Surrogate-model predictions

Within ML-estimated HSE06, a complex of substitutional Sn on the Hf site and P at a site normally held by O at nearest-neighbour separation in monoclinic HfO2 (remark: shallow levels aren't counted) is found to have a location of ε(+5/+3) above the valence band edge of 1.83 eV.

A missing C atom beside Re replacing a C atom in 4H-SiC [P63mc] was studied in ML-predicted HSE06, where its energy lowering upon pairing, Re_C(+3) + v_C(+2) → Re_C–v_C(+5) equals -1.37 eV.